According to ML-HSEsol, Y3RhO6 (R-3) has an estimated band gap of 3.72 eV.

According to ML-r2SCAN+rVV10, a-SiBaON (30.1 at.% Si, 10 at.% Ba, 38.9 at.% O and 20.9 at.% N) (remark: a learned potential made the glass) has a density of 3.55 g/cm³.

According to ML-r2SCAN meta-GGA, Be2 Ca1 Li3 P3 (No. 156) has an electronic permittivity by r2SCAN of 7.72.

At the ML-r2SCAN+rVV10 level, monolayer ZrS2 on Hf(0001) shows a unrelaxed work of separation of 3.24 J/m².

At the ML-r2SCAN with HSE06 band edges level, V₅Si₃ on 4H-SiC(0001̄) (remark: this method failed a lab check) shows an electron barrier of 1.50 eV.

According to ML-r2SCAN meta-GGA, Pb3 Si1 Y4 (No. 25) has a plasma frequency of 2.97 eV.

According to ML-r2SCAN meta-GGA, In2 Mg1 Sn1 (No. 123) has a formation energy of -0.02 eV/atom.

According to ML-r2SCAN+rVV10, olivine Fe₂SiS₄(103) has a surface energy of 0.65 J/m2.

According to ML-r2SCAN with HSE06 band edges, Mn on Te's site in MgZn7Te8 (Cm) (remark: further charges may be stable) has a transition level above valence band (+1/0) of 0.64 eV.

According to ML-r2SCAN+rVV10, Ge1 Se1(100) (No. 62) (from the bulk band edges) has an ionization energy of 4.87 eV.

At the ML-r2SCAN meta-GGA level, Cd3 S9 Si1 Ti2 (No. 1) shows a mean electron effective mass of 3.0 m_e.

According to ML-r2SCAN+rVV10, a-In-Se-S-La (25 at.% Se, 23 at.% S and 10 at.% La, balance In) (remark: a learned potential made the glass) has a density of 5.50 g/cm³.

According to ML-HSE06 hybrid DFT, Ba1 N3 Nb2 Nd1 O3 (No. 1) has an electronic permittivity of 6.58.

At the ML-HSE06 with spin–orbit coupling level, Ga₀.₉₃₇₅Al₀.₀₆₂₅As/In₀.₀₆₂₅Al₀.₃₁₂₅Ga₀.₆₂₅P (substrate: GaAs(001)) (remark: this method failed a lab check) shows an electron barrier from the first layer into the second of -0.02 eV.

According to ML-r2SCAN+rVV10, a-AlHfON (26.7 at.% Al, 17.8 at.% Hf, 15 at.% O and 40.5 at.% N) (remark: a learned potential made the glass) has a Young's modulus of 184 GPa.

At the ML-HSE06 hybrid DFT level, Ag2 Ga1 Gd1 O4 (No. 82) shows an estimated band gap of 1.82 eV.

At the ML-r2SCAN+rVV10 level, CsRuInH6 (P312) shows a formation energy of -0.18 eV/atom.

At the ML-r2SCAN meta-GGA level, Hg3 Se7 Zn4 (No. 173) shows a static dielectric constant of 14.5.

According to ML-r2SCAN+rVV10, amorphous Zr92Mo8 oxide (remark: a learned potential made the glass) has a formation energy of -3.53 eV/atom.

At the ML-r2SCAN+rVV10 level, a-SiMgON (22.7 at.% Si, 17.1 at.% Mg, 55.3 at.% O and 4.8 at.% N) (remark: a learned potential made the glass) shows a density of 2.74 g/cm³.

According to ML-r2SCAN meta-GGA, La5Ga24Se2O38F4 (P-4m2) has an estimated band gap of 0.00 eV.

At the ML-r2SCAN meta-GGA level, the a-SiO₂/a-HfO₂ interface with U–Zr oxide interlayer (cation ratio 50:50) (remark: a learned potential made the glass; this method failed a lab check; the HfO2 is largely crystalline) shows a threshold shift of -0.174 V.

At the ML-r2SCAN+rVV10 with HSE06 band edges level, F4̄3m AlSb(111)A contacted by I4/mmm MoSi₂(110), lattice match 3 (remark: this method failed a lab check) shows an electron barrier of 1.03 eV.

According to ML-HSE06 hybrid DFT, Cs2 S4 W1(100) (No. 62) (from the bulk band edges) has an ionization energy of 5.66 eV.

According to ML-r2SCAN meta-GGA, Be1 Co1 S2(102) (No. 122) has an ionization energy of 5.95 eV.

According to ML-r2SCAN+rVV10, spinel MgIn₂Se₄ has a formation energy of -0.91 eV/atom.

At the ML-r2SCAN+rVV10 with HSE06 band edges level, I4/mmm XeF2(110) on Fm-3m SrS(100) shows a valence offset (film less substrate) of -2.15 eV.

According to ML-r2SCAN meta-GGA, amorphous Y32Hf29Ba25Si14 oxide (remark: a learned potential made the glass) has a static dielectric constant of 15.0.

According to ML-r2SCAN with HSE06 band edges, TiPdGe on Si(100), with interfacial Mg (remark: this method failed a lab check) has an electron barrier of 0.38 eV.

According to ML-r2SCAN meta-GGA, Al1 Mn3 Y2(101̄1) (No. 166) has a work function of 2.91 eV.

At the ML-r2SCAN meta-GGA level, In2SnSe5 (Cmcm) shows an electronic permittivity of 9.0.

At the ML-HSE06 hybrid DFT level, P6 Pa4 Se18(104̄) (No. 14) (from the bulk band edges) shows an ionization energy of 5.91 eV.